Rough figures, taken from calculations and perturbed at random

compound, case, method, "pairing energy (p-type limit, EF = Ev, energy cost of separating the pair) [eV]"
beta-Si3N4, complex of a Si-on-N antisite and the H interstitial, approximate HSE06 hybrid DFT, -1.27